These calculated values have been blurred a little, so none is exact

1. zinc-blende GaP, Ge in interstitial configuration in charge state 0: approximate r2SCAN activation energy for migration (in all three dimensions) 0.77 eV
2. In2O3 (space group Ia-3), Mg migration by the vacancy mechanism, bixbyite, on In's site, paired with a vacancy of In, charge -4: approximate r2SCAN (remark: The guest and the vacancy have formal charges of one sign, so they may repel, and be kept together only by the definition) rate-limiting migration barrier (in all three dimensions) 1.77 eV
3. zinc-blende GaSb, Co interstitial, q = +1, unpaired electrons: 2: approximate r2SCAN (remark: The search reached its limit of time before it had tried every likely hop, so a lower path is likelier than usual) activation energy for migration (in all three dimensions) 0.12 eV
4. SnO2 (space group P42/mnm), Ta substituting Sn and migrating via a Sn vacancy [-3], rutile: approximate r2SCAN rate-limiting migration barrier (along [0 0 1]) 3.38 eV
5. InGaAs2, Fe interstitial, q = +1, ordered zinc-blende, unpaired electrons: 3: approximate HSE06 (remark: The search reached its limit of time before it had tried every likely hop, so a lower path is likelier than usual) migration barrier (within the (0 0 1) plane) 0.45 eV
6. HfSiO4, B on interstitial sites carrying total charge -1, zircon-type: approximate r2SCAN kinetic barrier to long-range diffusion (along [0 1 0]) 1.25 eV
7. rutile GeO2, Ti_Ge with a neighbouring V_Ge carrying total charge -4: approximate r2SCAN long-range migration barrier (along [0 0 1]) 3.82 eV
8. GaN, Pt interstitial, q = 0, wurtzite: approximate r2SCAN migration barrier (within the (0 0 1) plane) 0.59 eV
9. diamond, 0 state of Hf atom at an interstitial site: approximate r2SCAN rate-limiting migration barrier (in all three dimensions) 3.3 eV
10. SiGe, ordered as zinc blende (the real alloy is random), interstitial S with charge 0: approximate r2SCAN (remark: The program warned of excitonic_instability at the lowest form or on the highest hop, so an electronic state may not be the lowest; At the highest saddle the closed shell isn't the lowest electronic state) migration barrier (in all three dimensions) 1.5 eV
11. SiC (space group F-43m), H migration by the interstitial mechanism, 3C, charge +1: approximate r2SCAN energy barrier for diffusion (excluding formation) (in all three dimensions) 0.98 eV
12. anatase TiO2, interstitial Sn carrying total charge +4: approximate r2SCAN (remark: In r2SCAN a form with the displaced host atom further from the guest, or the host further rearranged, lies up to 0.2 eV below the lowest compact form) migration barrier (in all three dimensions) 1.65 eV
13. BeO (space group P63mc), Sb migration by the interstitial mechanism, wurtzite, charge -1: approximate HSE06 kinetic barrier to long-range diffusion (within the (0 0 1) plane) 1.1 eV
14. CaF2 (space group Fm-3m), Zn migration by the interstitial mechanism, fluorite-type, charge +2: approximate r2SCAN energy barrier for diffusion (excluding formation) (in all three dimensions) 2.04 eV
15. SnO (space group P4/nmm), S on O moving with a neighbouring V_O carrying total charge 0, tetragonal: approximate r2SCAN (remark: The lowest form's or the saddle's largest moves, in the smaller cell and then in HSE06, add up to over 0.8 Å, so HSE06's value is less sure) kinetic barrier to long-range diffusion (within the (0 0 1) plane) 1.07 eV
16. TiSi2 (space group Fddd), Al on Ti moving with a neighbouring V_Ti, C54: approximate r2SCAN diffusion barrier (within the (0 0 1) plane) 4.39 eV
17. AlAs (space group F-43m), vacancy-mediated phosphorus diffusion, zinc-blende, on As's site, paired with a vacancy of As, charge +1: approximate r2SCAN (remark: The lowest form's or the saddle's largest moves, in the smaller cell and then in HSE06, add up to over 0.8 Å, so HSE06's value is less sure) migration barrier (in all three dimensions) 2.55 eV
18. InP, Ca interstitial in the +2 charge state, zinc-blende: approximate r2SCAN diffusion barrier (in all three dimensions) 1.42 eV
19. Si (space group Fd-3m), +2 state of Sn on interstitial sites, diamond-cubic: approximate r2SCAN migration barrier (in all three dimensions) 0.81 eV
20. BAs, Mg in interstitial configuration with charge +2, zinc-blende: approximate r2SCAN diffusion barrier (in all three dimensions) 2.1 eV
21. YOF, interstitial Zr atom in the +4 charge state, rhombohedral: approximate r2SCAN (remark: In r2SCAN the search met a form with two or more host atoms on other elements' sites, 3.4 eV under the path's top; The lowest form's or the saddle's largest moves, in the smaller cell and then in HSE06, add up to over 0.8 Å, so HSE06's value is less sure) energy barrier for diffusion (excluding formation) (within the (0 0 1) plane) 3.63 eV
22. La2O3, Pt atom at an interstitial site with charge +2, hexagonal: approximate r2SCAN hopping barrier for long-range diffusion (within the (0 0 1) plane) 1.73 eV
23. Al2O3 (space group C2/m), N_O–V_O complex [-1], θ-phase: approximate r2SCAN (remark: At the highest saddle the closed shell isn't the lowest electronic state) migration barrier (along [0 1 0]) 4.55 eV
24. BN, Ti_int in charge state +2, zinc-blende: approximate HSE06 migration enthalpy (in all three dimensions) 1.74 eV